Values estimated by a neural network for real and hypothetical materials:

Task: estimate the ML-r²SCAN result for the (102) facet of C$_{2}$H$_{6}$K$_{3}$O$_{8}$P (space group P$\bar{1}$).
Answer: ionization energy 4.98 eV

Task: estimate the ML-r²SCAN result for the (111) facet of elpasolite Cs$_{2}$F$_{6}$KY.
Answer: ionization energy 6.21 eV

Q: What does ML-r²SCAN give for the (10$\bar{1}$0) facet of FeLa$_{3}$S$_{7}$Si (space group P6$_{3}$)?
A: The ionization energy is 3.97 eV.

Task: estimate the ML-r²SCAN result for the (010) surface of Nd2MgRuO6 (space group P21/c) (remark: 4f levels left out).
Answer: ionization energy 4.63 eV

Q: What does ML-r²SCAN give for the (11$\bar{2}$1) facet of O$_{2}$RbTl (space group P6$_{3}$/mmc)?
A: The ionization energy is 4.05 eV.

Task: estimate the ML-r2SCAN+rVV10 result for the (0001) facet of magnesium niobate (MgNb$_{2}$O$_{6}$) (space group P321).
Answer: ionization energy 7.38 eV

Q: What does ML-r²SCAN give for the (100) facet of magnesium oxide (MgO)?
A: The ionization energy is 5.38 eV.

Task: estimate the ML-r2SCAN+rVV10 result for the (11$\bar{1}$) facet of Cs$_{2}$Se$_{3}$Sr (space group C2/m).
Answer: ionization energy 3.55 eV